Estimated by a model fitted to DFT

Calculations on W(110) on KBr(001) (rock salt structure) with estimated r²SCAN+rVV10 (remark: this method failed a lab check: a work of adhesion's change between two substrates) yield a W_sep of 0.52 J/m^2.
Calculations on Ag(111) [Fm-3m]/BN(110) [F-43m] with estimated r²SCAN+rVV10 (remark: this method failed a lab check: work of separation) yield a W_sep of 0.8 J/m^2.
With estimated r²SCAN+rVV10, we obtain for Pb(111) on Li3PO4(110) (lithiophosphate structure) (remark: this method failed a lab check: a work of adhesion's change between two substrates) a W_sep of 0.32 J/m^2.
With estimated r²SCAN+rVV10, we obtain for W(110) [Im-3m]/HoMg(100) [Pm-3m] a W_sep of 3.22 J/m^2.
Calculations on Ti2AlC(0001) [P6_3/mmc]/Nb6C5(11-1) [C2/m] with estimated r²SCAN+rVV10 yield a W_sep of 4.04 J/m^2.
With estimated r²SCAN+rVV10, we obtain for ZrSi2(010) [Cmcm]/LaMg(100) [Pm-3m] a W_sep of 3.03 J/m^2.
With estimated r²SCAN+rVV10, we obtain for CuBSe2(101) [I-42d]/InPO4(011) [Cmcm] a W_sep of 0.78 J/m^2.
Calculations on Ta2Se3(10-1) [P2_1/m]/TaNi3(100) [Pmmn] with estimated r²SCAN+rVV10 yield a W_sep of 1.72 J/m^2.
Calculations on Ti2C(100) [Fd-3m]/Ba2Nb5O9(001) [P4/mmm] with estimated r²SCAN+rVV10 yield a W_sep of 3.39 J/m^2.
Calculations on AlTi4N3(0001) [P6_3/mmc]/RbAlF4(100) [P4/mbm] with estimated r²SCAN+rVV10 (remark: this method failed a lab check: work of separation) yield a W_sep of 0.65 J/m^2.
Calculations on Fm-3m Rh(110) on Pm-3m YPt3(110) with estimated r²SCAN+rVV10 yield a W_sep of 4.17 J/m^2.
Calculations on the Ir(111)–Hf-terminated aluminium diboride-structured HfB2(0001) interface with estimated r²SCAN+rVV10 (remark: this method has passed no lab check, and failed one on pairs that react) yield a W_sep of 6.21 J/m^2.
Calculations on Mo3Te4(10-11) [R-3]/TbHg(110) [Pm-3m] with estimated r²SCAN+rVV10 yield a W_sep of 1.68 J/m^2.
With estimated r²SCAN+rVV10, we obtain for VNi3(001) [I4/mmm]/CdCN2(01-12) [R-3m] (remark: this method failed a lab check: work of separation) a W_sep of 2.03 J/m^2.
With estimated r²SCAN+rVV10, we obtain for Y2C(10-14) [R-3m]/Pd3B(001) [Pnma] a W_sep of 2.98 J/m^2.
With estimated r²SCAN+rVV10, we obtain for the Ag(111)–FeSi-structured RhSi(001) interface (remark: this method has passed no lab check, and failed one on pairs that react) a W_sep of 2.12 J/m^2.
Calculations on I-4 Ni3P(101) on R-3m PtCoO2(01-12) with estimated r²SCAN+rVV10 yield a W_sep of 2.1 J/m^2.
Calculations on TiSi(001) [Pnma]/ScGe(010) [Cmcm] with estimated r²SCAN+rVV10 yield a W_sep of 2.19 J/m^2.
With estimated r²SCAN+rVV10, we obtain for Fm-3m LaSe(100) on Pm-3m ThTe(100) a W_sep of 1.52 J/m^2.
Calculations on Y2C(0001) [R-3m]/HfS3(001) [P2_1/m] with estimated r²SCAN+rVV10 (remark: this method failed a lab check: work of separation) yield a W_sep of 2.75 J/m^2.
Calculations on La(0001) [P6_3/mmc]/LuN(100) [Fm-3m] with estimated r²SCAN+rVV10 (remark: this method failed a lab check: work of separation) yield a W_sep of 1.49 J/m^2.
Calculations on Pm-3m LaZn(110) on Im-3m Mo(111) with estimated r²SCAN+rVV10 yield a W_sep of 3.15 J/m^2.
Calculations on the Sr(001)–rock salt-structured HfN(001) interface with estimated r²SCAN+rVV10 (remark: this method has passed no lab check, and failed one on pairs that react) yield a W_sep of 1.05 J/m^2.
Calculations on the Au(001)–Si-terminated A15-structured V3Si(111) interface with estimated r²SCAN+rVV10 (remark: this method has passed no lab check, and failed one on pairs that react) yield a W_sep of 3.25 J/m^2.